NaSbO3/NaTaxSb1−xO3 (x = 0.25) interface grown on NaNbO3(001)
functional: an ML model of a dielectric-dependent hybrid + spin-orbit coupling
remark: this method failed a lab check
conduction band discontinuity ΔEc (positive if higher in the second layer): 1.03 eV

Ba2Bi2O7 (Imma, no. 74), Tl_Ba
functional: ML-DD-RSH-CAM
remark: further charges may be stable
(1+/0) level relative to the valence band maximum: 2.24 eV

TmMn2Cu6Pt13 (I4/mmm, no. 139)
functional: ML-r²SCAN
ħω_p: 3.75 eV

LaB3O6 (Ibam, no. 72), Y_B, in the growth that favours it most
functional: ML-r2SCAN with HSE06 band edges
remark: further charges may be stable
defect formation energy with EF halfway between the VBM and CBM: 2.54 eV

Zr4Fe7Ge (Pnnm, no. 58)
functional: ML-r²SCAN
ΔHf: -0.26 eV/atom

(SiO2)0.895(Y2O3)0.105 glass
functional: ML-r²SCAN
remark: a learned potential made the glass
formation energy per atom (ΔEf): -3.07 eV/atom

BaO(100) deposited on SrS2(112)
functional: ML-r2SCAN+rVV10 with HSE06 band edges
valence band discontinuity ΔEv (positive if higher in the film): -1.31 eV

Ni4SiP10 (R3m, no. 160)
functional: ML-r²SCAN
ħω_p: 2.72 eV

Tl2HgCdInTa3Se14 (C2/m, no. 12)
functional: ML-r²SCAN
electronic part of the relative permittivity at the r²SCAN level: 10.2

Ca7Ni12MnO32 (Cm, no. 8)
functional: ML-r2SCAN+U and HSE06
ε(0): 10.4

BaSiN2 (Cmce, no. 64), Ce_Ba
functional: ML-r2SCAN with HSE06 band edges
remark: further charges may be stable
(0/1-) level relative to the valence band maximum: 3.63 eV

Ga2Se3 (Cc, no. 9), N_Se
functional: ML-HSE
remark: further charges may be stable
(0/1-) level relative to the valence band maximum: 0.24 eV